Neural-network predictions for materials that may not exist

Q: What does ML-DD-RSH-CAM give for F on Se's site in BaAg4Se3 (Cmcm) (remark: further charges may be stable)?
A: The transition level above valence band (0/-1) is 0.88 eV.

Task: estimate the ML-r²SCAN result for NaBiSi2O6 (No. 15).
Answer: hole mass 2.53 m_e

Q: What does ML-r2SCAN+rVV10 with HSE06 band edges give for Pb(111) on KCl(001) (rock salt structure)?
A: The electron barrier is 2.89 eV.

Task: estimate the ML-r2SCAN+D3 result for amorphous Ga–Sb–S (7 at.% Ga, 29 at.% Sb and 64 at.% S) (remark: a learned potential made the glass).
Answer: formation energy -0.25 eV/atom

Task: estimate the ML-r2SCAN+rVV10 result for bilayer YOCl (remark: this method failed a lab check).
Answer: work of separation 0.266 J/m²

Task: estimate the ML-r2SCAN with hybrid band edges result for amorphous CaMgO2 on monolayer WSe2 (remark: a learned potential made the glass; this method failed a lab check).
Answer: electron barrier 2.55 eV

Task: estimate the ML-r2SCAN+D3 result for amorphous Ga–As–Se (11 at.% Ga, 55 at.% As and 34 at.% Se) (remark: a learned potential made the glass).
Answer: formation energy -0.09 eV/atom

Task: estimate the ML-r²SCAN result for InGa2Te3 (No. 12).
Answer: electronic permittivity by r2SCAN 8.4

Q: What does ML-RPBE give for the (211) surface of ThGeTe (I4/mmm)?
A: The adsorption energy of N by RPBE is -0.64 eV.

Q: What does ML-r2SCAN+rVV10 with HSE06 band edges give for Fm-3m NiO(100) on Fm-3m RbCl(100)?
A: The valence offset (film less substrate) is 2.14 eV.

Q: What does ML-r2SCAN+rVV10 give for a (001)-oriented surface of CdSiSb2 (No. 115)?
A: The work function is 4.12 eV.

Q: What does ML-r2SCAN+rVV10 with HSE06 band edges give for Pna21 MgGeN2(010) on P42/mnm SnO2(101)?
A: The valence offset (film less substrate) is 0.77 eV.

Task: estimate the ML-r²SCAN result for copper gallium oxide (No. 166).
Answer: electronic permittivity 5.45

Q: What does ML-HSE06 with spin–orbit coupling give for the InxGa1−xAs (x = 0.25)/In0.4375Al0.4375Ga0.125P heterojunction, pseudomorphic on GaAs(001) (remark: this method failed a lab check)?
A: The hole barrier from the first layer into the second is 0.83 eV.

Q: What does ML-r2SCAN+U give for Ra2TlPaO6 (No. 225)?
A: The mean electron mass is 0.96 electron masses.

Task: estimate the ML-r2SCAN+rVV10 with HSE06 band edges result for Pnnm CrB4(101) on R-3c GaF3(10-14), fit 2 (remark: this method failed a lab check).
Answer: electron barrier 2.04 eV